Neural-network predictions for possibly hypothetical materials (not simulated directly)

Fm-3m Ir2P(110) on Pmc21 AlGaN2(010) [wurtzite (10-10)], fit 4 / ML-r2SCAN+rVV10 (remark: this method failed a lab check) / W_sep: 2.3 J/m^2
cubic GaN(110) covered by C15 PrMg₂(100) / ML-r2SCAN+rVV10 (remark: this method failed a lab check) / W_sep: 2.4 J/m^2
cubic CoSi₂(110) covered by tetragonal Bi₂OS₂(001), lattice match 4 / ML-r2SCAN+rVV10 (remark: this method failed a lab check) / W_sep: 1.3 J/m^2
monoclinic Y₂GeO₅(101̄) covered by cubic CaO(100) / ML-r2SCAN+rVV10 (remark: this method failed a lab check) / W_sep: 0.9 J/m^2
zinc-blende ZnTe(111)B covered by tetragonal CoPt(001) / ML-r2SCAN+rVV10 (remark: this method failed a lab check) / W_sep: 2.0 J/m^2
orthorhombic PtSi(011) covered by tetragonal PdHg(110), lattice match 3 / ML-r2SCAN+rVV10 (remark: this method failed a lab check) / W_sep: 2.2 J/m^2
monoclinic Cu₂GeS₃(010) covered by cubic Cu₃Au(110) / ML-r2SCAN+rVV10 (remark: this method failed a lab check) / W_sep: 1.8 J/m^2
cubic CdS(110) covered by tetragonal NbAs(001) / ML-r2SCAN+rVV10 (remark: this method failed a lab check) / W_sep: 2.4 J/m^2